| Formula | Space group | System | Functional | Remark | Valence band maximum below the vacuum level [eV] |
|---|---|---|---|---|---|
| Ba2OSe | Pmmn | (001) surface | ML-r2SCAN | - | 3.75 |
| BaPr₂MgO₅(101) slab | P4/mbm | - | ML-r²SCAN+rVV10 | 4f levels left out | 4.70 |
| TlAs₂N₃(110) slab | Cmc2₁ | - | ML-r2SCAN | - | 5.10 |
| Te₄Se₉O₃(10-10) slab | P31c | - | ML-r²SCAN+D4 | - | 5.50 |